Surrogate-model predictions

* rutile GeO2, one W atom in place of a host Ge atom and a single N atom replacing O on neighbouring sites: surrogate HSE06 pair binding energy (N_O(-1) + W_Ge(+1) → N_O–W_Ge(0)) 1.03 eV
* 4H-SiC, Al_Si substitution paired with interstitial fluorine: ML-estimated HSE06 defect-pair binding energy for Al_Si(-1) + F_i(-1) → Al_Si–F_i(-2) -0.27 eV